Sc5Sn6Ge6O15 [P-62m, hexagonal] by ML-r²SCAN -> ρ_0λ product 45 ×10⁻¹⁶ Ω m²
Cs2TiO(P2O7) [P212121, orthorhombic] by ML-r²SCAN -> E_CB2 − E_CB1 0.0 eV